Rough figures, taken from calculations and perturbed at random.

The (0/+) CTL below the CBM that approximate HSE06 assigns to a defect pair of a C-on-B substitution and an O-on-N substitution in h-boron nitride is 2.7 eV.
This section concerns Ir(001) on top of Li3PO4(110) (lithiophosphate type) (remark: this method failed a lab check: a work of adhesion's change between two substrates), whose interfacial work of separation in approximate r2SCAN+rVV10 is 1.01 J/m2.
According to approximate HSE06, the metastable (5+/6+) CTL above the VBM for a defect pair of a N-on-O substitution and an Y-on-Hf substitution in hafnium zirconate (Pc, compositionally ordered alloy) (remark: the host may rearrange around N_O–Y_Hf(+6); N_O–Y_Hf(+6) may not be converged) equals about 0.48 eV.
When the KBiS2(10-11) [R-3m]/HfS2(0001) [P-3m1] interface is treated with approximate r2SCAN+rVV10 with HSE06 band edges, the ΔE_v (KBiS2 relative to HfS2) is about 0.9 eV.
Note on a Cu2WS4/MoTe2 heterobilayer (remark: this method failed a lab check: barrier for holes): ΔE_v (MoTe2 relative to Cu2WS4) with approximate r2SCAN+rVV10 with HSE06 band edges is about 1.26 eV.
In this work, the E_m (3D) for interstitial Ta diffusion in boron monoarsenide (F-43m, zinc-blende, singly positive) at the approximate HSE06 level is 3.0 eV.
Q: What is the approximate r2SCAN+rVV10 interfacial work of separation for W(110) on NaCl(001) (rock salt structure) (remark: this method failed a lab check: a work of adhesion's change between two substrates)? A: 0.31 J/m2.
